Estimates, from a fitted model

ML-estimated static dielectric constant:
KSiB3O7 is 5.5
BaHf(IrO3)3 is 18
YMg4Bi3O10 is 27
Mg2Ga2S2O3 is 9
PbZr0.63Ti0.37O3 is 210
Ag2CaV4S12 is 15
CaHf2O5 is 16
Ga0.03B0.97N is 6.4
MnVH2O5 is 9
Sr5Ta0.53Nb3.47O15 is 44
Ce2Ba2Y6V2S19 is 18
Ca3SrTa2O9 is 21
TbYS3 is 19
PbTi0.64Hf0.36O3 is 320
Ti0.25Zr0.25Hf0.25Sn0.2425Si0.0075O2 is 26
Ag0.4Cs0.6Cl is 7.5
TiSmPO6 is 18
NdLuAs6O18 is 9
KNb(GeO3)3 is 11
Ba2YbNbCe0.009La0.009O6.036 is 35
Ba0.76Sr0.24MnO3 is 32
PbBO(AsO4) is 16
Sr2Pr3Nd3As4O21 is 15
Na2MnS2O6 is 7.2
Ba0.91Ca0.09ZrO3 is 53
Ag0.2Li2.92PO4 is 6.7
Na2Y3PO8 is 12
Ba1.92Nd0.038La0.002Ce0.04MgGe2O7 is 9
PbGeTiO6 is 32
Cu(BrO3)2 is 6.7
KVGe1.8Si1.2O9 is 7.9
Sr3Ta2ZnO9 is 32